SrY2SnC (space group P4/mmm) by ML-r²SCAN => predicted band gap including spin-orbit coupling 0.00 eV
HfVS4F (space group C2/m) by ML-r²SCAN => predicted band gap including spin-orbit coupling 0.36 eV